Estimated by a model fitted to DFT

When the Al-Sr pair (Al_Ga–Sr_In) in IGZO (InGaZnO4) (P2/m, monoclinic) (compositionally ordered alloy) is calculated with estimated HSE06, the binding energy (positive if they attract) (Al_Ga(0) + Sr_In(0) → Al_Ga–Sr_In(0)) is 0.02 eV.

We ran ML-HSE06 on the P-Si pair (P_Hf–Si_Hf) in monoclinic hafnia and found that its binding energy (positive if they attract) (P_Hf(-1) + Si_Hf(-2) → P_Hf–Si_Hf(-3)) is 0.48 eV.

When the Be-Nb pair (Be_Ga–Nb_Ga) in zinc-blende gallium(III) arsenide (F-43m, cubic) is calculated with surrogate HSE06, the binding energy (positive if they attract) (Fermi level at mid-gap) is 0.3 eV.

We ran surrogate HSE06 on Si on Zr's site next to interstitial C in monoclinic ZrO2 (P21/c) (remark: shallow levels aren't counted) and found that its transition level above valence band (+4/+2) is 2.57 eV.

When the Ca-Zr pair (Ca_B–Zr_B) in h-boron nitride (P63/mmc, hexagonal) is calculated with estimated HSE06 (remark: shallow levels aren't counted), the transition level below conduction band (0/-1) is 1.09 eV.

We ran estimated HSE06 on the Li-K pair (Li_Ga–K_i) in wurtzite gallium(III) nitride (remark: shallow levels aren't counted) and found that its transition level above valence band (+1/0) is 0.17 eV.

When vanadium (V, which isn't a vacancy) on Si's site next to vanadium (V, which isn't a vacancy) on Si's site in 4H-SiC (P63mc) is calculated with ML-estimated HSE06 (remark: shallow levels aren't counted), the transition level above valence band (-1/-2) is 2.59 eV.

We ran estimated HSE06 on the I-N pair (I_O–N_O) in magnesia (MgO) (Fm-3m, cubic) and found that its binding energy (positive if they attract) (I_O(+1) + N_O(-1) → I_O–N_O(0)) is 0.6 eV.